# Neural-network predictions for known or invented materials

When Na5GeP3 (space group P21/c) (at 300 K) is calculated with ML-DFT-r2SCAN, the lattice component of thermal diffusivity is 0.6 mm²/s.

We ran ML-DFT-r2SCAN on KDyO2 (space group R-3m) (at 300 K) and found that its lattice component of thermal diffusivity is 3.9 mm²/s.